Q: What does ML-r2SCAN+rVV10 give for melt-quenched amorphous Si0.259B0.741:H (15 at.% H, 1.640 g/cc) (remark: a learned potential made the glass)?
A: The E-modulus is 85 GPa.

Q: What does ML-r2SCAN+rVV10 with HSE06 band edges give for ML HfSe2/Cu(100) (remark: this method failed a lab check)?
A: The n-type barrier height is 0.2 eV.

Q: What does ML-HSE06 give for YCuTe2 (space group P2/m)?
A: The formation energy is -1.1 eV/atom.

Task: estimate the ML-r2SCAN+rVV10 with HSE06 band edges result for ML ZrSe2/RuAl(110) (remark: this method failed a lab check).
Answer: n-type barrier height 0.4 eV

Q: What does ML-HSE06 give for potassium metaarsenate(100) surface (space group P-1) (from the bulk band edges)?
A: The ionization potential is 7.2 eV.

Task: estimate the ML-r2SCAN result for Ti5Fe3(10-14) surface (space group R-3m).
Answer: WF 3.5 eV

Q: What does ML-r2SCAN+rVV10 with HSE06 band edges give for a film of MnGa(110) on HfO2(010) [Pbca] (remark: this method failed a lab check)?
A: The n-type barrier height is 1.6 eV.

Q: What does ML-r2SCAN give for melt-quenched amorphous Si23.3Al8.8Y3.2O64.7 (remark: a learned potential made the glass)?
A: The estimated electronic gap counting tail states is 4.7 eV.

Task: estimate the ML-r2SCAN result for the (110) surface of PtPdIn2 (space group Fm-3m).
Answer: WF 4.6 eV

Q: What does ML-PBEsol give for Ca6AgZn5 (space group Cmmm)?
A: The bulk modulus is 38 GPa.

Q: What does ML-r2SCAN give for YNi4Pd(100) surface (space group F-43m)?
A: The WF is 4.4 eV.

Q: What does an ML model of a dielectric-dependent hybrid + spin-orbit coupling give for the KTaO3/Ba0.5Pb0.5TiO3 interface, pseudomorphic on KTa0.25Nb0.75O3(001) (remark: this method failed a lab check)?
A: The VBM of KTaO3 relative to Ba0.5Pb0.5TiO3 is -1.0 eV.